Surrogate-model predictions

compound  theory  remark  work of separation [J/m²]
bct In(110) on cubic Si(100)  ML-predicted r2SCAN+rVV10  this method failed a lab check: work of separation  1.39
orthorhombic WP₂(010) on t-ZrO₂(001)  ML-predicted r2SCAN+rVV10  this method failed a lab check: work of separation  0.67
tetragonal Ir₃Si(101) on Mn5Si3-type Ti₅Si₃(10-11)  ML-predicted r2SCAN+rVV10  -  5.11
Cr(110) on B-ended Mo2B(001) (CuAl2 structure)  ML-predicted r2SCAN+rVV10  this method has passed no lab check, and failed one on pairs that react  4.91
face-centered cubic Pt(110) on monoclinic MgWO₄(010)  ML-predicted r2SCAN+rVV10  this method failed a lab check: work of separation  1
P6/mmm ScB2(11-20) on Pnma BeAl2O4(101)  ML-predicted r2SCAN+rVV10  this method failed a lab check: work of separation  2.55
fcc Cu(111) on tetragonal BaO₂(110)  ML-predicted r2SCAN+rVV10  this method failed a lab check: work of separation  0.68
face-centered cubic Al(100) on hexagonal BeO(10-10)  ML-predicted r2SCAN+rVV10  this method failed a lab check: work of separation  0.66
hexagonal YSi₂(10-11) on orthorhombic Pb₂OClF(001)  ML-predicted r2SCAN+rVV10  this method failed a lab check: work of separation  0.96
tetragonal LaCuOSe(100) on orthorhombic CsPbBr₃(010)  ML-predicted r2SCAN+rVV10  -  0.62
orthorhombic Cs₂P₃(111) on tetragonal CuInSe₂(101)  ML-predicted r2SCAN+rVV10  -  0.5
cubic perovskite KMgH₃(100) on cubic MgAl₂O₄(100)  ML-predicted r2SCAN+rVV10  -  2.06